crystal, space group, theory, phonon contribution to the Helmholtz free energy (T = 298 K) [meV per atom]
tetragonal GaLuS2, I4/mcm, ML-r2SCAN, -25
rhombohedral lithium hexafluorotantalate (LiTaF6), R-3, ML-r2SCAN, 16